Predictions of a model fitted to DFT for materials that may not exist (not first-principles results).

With ML-r²SCAN, we obtain for K2HgO2 (space group I4/mmm) an electronic permittivity by r2SCAN of 2.99.